Machine-learning estimates for real and hypothetical materials:

HgGaCrS4 [Imma] / ML-r²SCAN / rate of change of the band gap with pressure 20 meV/GPa
Ba2F4Sb [I4/mmm, no. 139] / ML-r2SCAN+rVV10 / imaginary part of the dielectric constant due to interband transitions at 1 eV 0.183